Estimates for ideal, clean interfaces

[ML-r2SCAN+rVV10] Fm-3m Al(100)/Pnma TiB(101) interface: work per unit area to separate the interface into two free surfaces = 3.5 J/m2